compound	symmetry	case	theory	remark	result
amorphous Fe79Zr13B8 oxide	-	-	ML-r2SCAN meta-GGA	a learned potential made the glass	static dielectric constant 15.7
orthorhombic ScAgGa intermetallic	Pnma, No. 62	-	ML-r2SCAN meta-GGA	without LO-TO splitting	top optical phonon 245 cm-1
H	Cmce	-	ML-HSE06 hybrid DFT	-	predicted band gap 4.94 eV
amorphous SiO2/HfO2 with an oxide layer of 75% Sn and 25% Pa	-	-	ML-r2SCAN meta-GGA	a learned potential made the glass; this method failed a lab check; the HfO2 is largely crystalline	threshold shift -0.085 V
orthorhombic Ca4Ni3Cu intermetallic	Pmm2, No. 25	-	ML-r2SCAN meta-GGA	-	energy of formation -0.07 eV/atom
NiAl/AlGaN2(10-10) interface	-	-	ML-r2SCAN meta-GGA	-	interface energy 1.63 J/m²
orthorhombic lutetium yttrium aluminum oxide LuYAl2O6	Pmn21, No. 31	-	ML-r2SCAN meta-GGA	-	static permittivity 16.5
Sr7Sc2Nb3O15	I4	O migration by the interstitial mechanism, path: the easiest	ML-r2SCAN on a learned potential's paths	-	migration barrier 0.71 eV
TlTa/a-ZrO2 stack	-	-	ML-r2SCAN meta-GGA	a learned potential made the glass	unrelaxed work of separation 0.57 J/m²
orthorhombic CuGa2PS2	C2221, No. 20	-	ML-r2SCAN+rVV10	-	hole mass 0.83 m_e
tetragonal aluminum orthovanadate (AlVO4)	I-4, No. 82	fluorine dopant on an oxygen site, under the most favorable growth conditions for the defect	ML-r2SCAN with HSE06 band edges	further charges may be stable	formation energy with Fermi level in mid gap 1.21 eV
trigonal cobalt palladium sulfide Co3PdS4	P-3m1, No. 164	-	ML-r2SCAN+rVV10	-	predicted band gap 0.00 eV
P63/mmc La(0001) on P63mc CdS(0001)A	-	-	ML-r2SCAN+rVV10 with HSE06 band edges	this method failed a lab check	electron barrier -0.02 eV
Tl2CoMnCl6	P-1	-	ML-r2SCAN+U+rVV10	-	mean electron mass 7.8 m_e
amorphous Ga51Sn27W22 oxide	-	-	ML-r2SCAN+rVV10	a learned potential made the glass	Young's modulus 87 GPa
R-3m PtCoO2(0001) on Pbcn MgS2O5(010)	-	-	ML-r2SCAN+rVV10 with HSE06 band edges	this method failed a lab check	electron barrier 3.24 eV
monoclinic calcium indium chromium oxide CaInCr2O8	C2/c, No. 15	-	ML-r2SCAN+U	-	mean linear thermal expansion at 300 K 8.2 ppm/K
cubic TiSi31C32	P-43m, No. 215	-	ML-r2SCAN meta-GGA	-	electronic permittivity by r2SCAN 6.83
triclinic C10H8ClMnN3O2	P-1, No. 2	-	ML-r2SCAN+rVV10	-	hole mass 21.7 m_e
trigonal Ti14AlV2Ru2S4	P312, No. 149	-	ML-r2SCAN meta-GGA	-	plasma frequency 1.67 eV
trigonal gadolinium indium selenide GdIn13Se21	P3, No. 143	-	ML-r2SCAN+rVV10	-	shear modulus 14.8 GPa
a-Fe0.69Co0.2Hf0.11	-	-	ML-r2SCAN meta-GGA	a learned potential made the glass	formation energy 0.03 eV/atom
tetragonal BaYCuCoO5	P4mm, No. 99	-	ML-r2SCAN+U	-	shear modulus 65 GPa
orthorhombic Cu(NH2)Cl	Pmma, No. 51	-	ML-r2SCAN+rVV10	-	bulk modulus 39.9 GPa